Output of a DFT surrogate for real and hypothetical materials (not calculations).

Within ML-r2SCAN, HfTiCu3 (space group P4/nmm) is found to have a predicted band gap of 0.00 eV.

Within ML-r2SCAN+D3, amorphous Ga–Sb–Te–S (13 at.% Ga, 7 at.% Sb, 30 at.% Te and 50 at.% S) (remark: a learned potential made the glass) is found to have a predicted band gap excluding tail states of 1.15 eV.

Ti3Si3Ir2Pt (space group P42/mnm) was studied in ML-r2SCAN, where its predicted band gap equals 0.00 eV.

Co–Sc–B glass (61 at.% Co, 14 at.% Sc and 25 at.% B) was studied in ML-r2SCAN (remark: a learned potential made the glass), where its formation energy per atom (E$_{form}$) equals -0.13 eV per atom.

Rb4Bi8Te3S15 (space group Cm) was studied in ML-r2SCAN, where its compression modulus equals 23.9 GPa.

The (100) face of monoclinic EuZrSi$_{2}$O$_{7}$ (space group C2, monoclinic) was studied in ML-r2SCAN, where its ionisation energy equals 2.83 eV.

Sb dissolved in Pd at 550 K was studied in ML-r2SCAN, where its GB segregation free energy equals -0.37 eV.

K2Li(NH2)3 (space group P42/m) was studied in ML-r2SCAN, where its static relative permittivity equals 10.6.

A single tellurium impurity atom in cubic hafnium (space group Im$\bar{3}$m, cubic) was studied in ML-r2SCAN, where its dissolution energy from the elemental solute equals -0.47 eV.

triclinic C$_{22}$H$_{26}$Br$_{2}$N$_{2}$O$_{2}$ (space group P$\bar{1}$, triclinic) was studied in ML-HSE06, where its electronic dielectric constant equals 2.91.

Within ML-HSE06, amorphous As–Sb–Se (36 at.% As, 7 at.% Sb and 57 at.% Se) (remark: a learned potential made the glass) is found to have a predicted band gap excluding tail states of 2.10 eV.

The (041) face of orthorhombic NdNbCrB$_{6}$ (space group Pbam, orthorhombic) was studied in ML-r2SCAN, where its work function φ equals 3.85 eV.

cubic Cd$_{2}$P$_{5}$ (space group F$\bar{4}$3m, cubic) was studied in ML-r2SCAN, where its compression modulus equals 60 GPa.

amorphous Si-Mg-O-N (cation ratio Si:Mg = 71:29, N/(N+O) = 0.42) was studied in ML-r2SCAN+rVV10 (remark: a learned potential made the glass), where its elastic modulus equals 144 GPa.

Within ML-r2SCAN+rVV10 with HSE06 band edges, I-42m Cu2ZnGeSe4(001) on I4/mmm Ca4As2O(001) is found to have a valence band discontinuity ΔE$_{v}$ (positive if higher in the film) of -0.26 eV.

Within ML-r2SCAN+U on a learned potential's paths, Ni migration by the vacancy mechanism in La2NiS4 (space group Cmce) (charge: 2, path: the easiest) is found to have a migration barrier of 1.95 eV.

Within ML-r2SCAN+rVV10, monoclinic SrLaScTe$_{4}$ (space group P2/m, monoclinic) (at 300 K) is found to have a κ$_{lat}$ without phonon-isotope scattering of 2.64 W/(m·K).

Within ML-r2SCAN, the (001) face of tetragonal Sb$_{6}$AsP (space group P4$_{2}$/n, tetragonal) is found to have a surface energy of 0.18 J m⁻².

Within ML-r2SCAN+rVV10, monolayer GaTe on Ti3C2Cl2 is found to have an unrelaxed W$_{sep}$ of 0.21 J m⁻².

Within an ML model of a learned potential, amorphous AlMgGeO$_{x}$ (Al:Mg:Ge = 45:32:23) is found to have a mass density of 3.15 g/cm3.

Sc4SnSe8 (space group F-43m) was studied in ML-r2SCAN+U, where its E$_{f}$ equals -1.53 eV per atom.

A Be-site vacancy in triclinic BeIn$_{2}$Se$_{2}$S$_{2}$ (space group P1, triclinic) (in the growth that favours it most) was studied in ML-r2SCAN+rVV10 with HSE06 band edges (remark: further charges may be stable), where its energy of defect formation with the Fermi level at the gap centre equals 1.47 eV.

triclinic Zr$_{48}$CrSi$_{15}$ (space group P1, triclinic) was studied in ML-r2SCAN, where its predicted band gap equals 0.00 eV.

Within ML-r2SCAN, ScGa on ZnO(0001) is found to have an interface energy per unit area of -5.36 J m⁻².